Surrogate-model predictions

Substitutional indium on the germanium sublattice beside fluorine replacing a germanium atom in diamond-cubic Ge in Fd-3m was studied in surrogate HSE06 (remark: shallow levels aren't counted), where its energy of the 0/-1 transition above the valence band top equals 0.7 eV.